Machine-learning estimates for possibly hypothetical materials.

Calculations on kesterite Na$_2$ZnSnS$_4$ with ML-r²SCAN and HSE06 yield a real part of the refractive index of 2.04.

With ML-HSE06, we obtain for BaCo$_2$V$_2$O$_8$ (space group I4$_1$/acd, #142) a real part of the refractive index of 2.05.

Calculations on Na$_2$TiAl$_3$MoO$_9$ (space group R$\bar{3}$, #148) with ML-r²SCAN yield a real part of the refractive index of 1.95.

With ML-r²SCAN+rVV10 and HSE06, we obtain for Na3SeS2 (space group P321) a real part of the refractive index of 1.94.

With ML-HSE06, we obtain for FeCuAgSb$_5$Te$_2$Se$_8$ (space group P4$_1$, #76) a real part of the refractive index of 4.17.

With ML-r²SCAN and r²SCAN+rVV10, we obtain for KSCN (space group P2$_1$/c, #14) a real part of the refractive index of 1.640.

Calculations on La3ScSe6 (space group P21/m) with ML-HSE06 yield a real part of the refractive index of 2.70.

Calculations on Hf$_3$SeS$_5$ (space group Pmn2$_1$, #31) with ML-r²SCAN, of the electrons alone, at long wavelengths yield a real part of the refractive index of 2.81.